Machine-learning estimates, not calculations

Q: What does surrogate HSE06 give for a fluorine–carbon defect pair (F$_{i}$–C$_{i}$) in zinc-blende Si$_{0.5}$Ge$_{0.5}$ in F$\bar{4}$3m, no. 216 (an ordered alloy) (remark: shallow levels aren't counted)?
A: The (1+/0) CTL above the VBM is 0.4 eV.

Task: estimate the surrogate HSE06 result for Ag on Hf's site next to interstitial Li in HfZrO4 in Pc (an ordered alloy) (remark: shallow levels aren't counted).
Answer: (0/1-) CTL above the VBM 1.34 eV